Properties predicted by machine learning for real and hypothetical materials

## Be7GeTe8 in P3m1, #156
ML-r²SCAN+rVV10 results
estimated band-gap energy: 1.05 eV

## amorphous Sn37Ga50S13
ML-DFT-HSE06 results
remark: a learned potential made the glass
estimated gap without tail states: 1.59 eV

## Ti4Zn2InNi2 in P6_3/m, #176
ML-DFT-r2SCAN results
Drude plasma frequency: 1.90 eV

## body-centered cubic Zn, Rh at infinite dilution
ML-DFT-r2SCAN results
heat of solution ΔH_sol from the pure element: -1.15 eV

## R-3m SnSb2Te4(0001) on F-43m CuCl(110)
ML-r²SCAN+rVV10 results
remark: this method failed a lab check
interface separation energy: 0.28 J m-2

## SmCo2B2 in I4/mmm, #139
ML-r²SCAN+rVV10 results
bulk modulus K: 156 GPa

## Pd2Sc2O7 in C2/m, #12
ML-DFT-r2SCAN results
formation energy from the elements: -1.95 eV per atom

## Ti6CN3 in P2_1/m, #11
ML-DFT-r2SCAN results
electrical resistivity at 300 K: 71 μΩ·cm